Q: What does ML-r²SCAN give for Ga2 Hg1 S5 Se2 in Pbam?
A: The estimated band-gap energy is 1.62 eV.

Q: What does ML-r²SCAN give for Mo1 N8 Sc3 Zr4 in I4/mmm?
A: The estimated band-gap energy is 0.00 eV.

Q: What does ML-r²SCAN give for Sc2TiAg2BiO9 in P21?
A: The estimated band-gap energy is 0.23 eV.

Task: estimate the ML-r²SCAN result for Ca3 Fe1 Re2 in Pmn21.
Answer: estimated band-gap energy 0.00 eV

Task: estimate the ML-r²SCAN result for Cu6 Ge7 Ir3 Se24 in P4/nmm.
Answer: estimated band-gap energy 0.00 eV

Q: What does ML-r2SCAN+rVV10 give for As4 Ca3 Ga2 in C2/m?
A: The estimated band-gap energy is 0.00 eV.

Q: What does ML-r²SCAN give for Mo2 O36 Ru1 Sc17 Ta1 in P63?
A: The estimated band-gap energy is 0.77 eV.

Task: estimate the ML-r²SCAN result for Ga3 Ge3 La1 in P31m.
Answer: estimated band-gap energy 0.00 eV

Task: estimate the ML-r²SCAN result for Ag7AsS6 in P213.
Answer: estimated band-gap energy 0.99 eV

Task: estimate the ML-r2SCAN+rVV10 result for ordered Ba1.2Sr0.8HgTe2 in R3.
Answer: estimated band-gap energy 1.65 eV

Q: What does ML-r²SCAN give for B3 Ge3 N1 O10 in Pnma?
A: The estimated band-gap energy is 3.94 eV.

Q: What does ML-r²SCAN give for Ti5MnRu6 in Immm?
A: The estimated band-gap energy is 0.00 eV.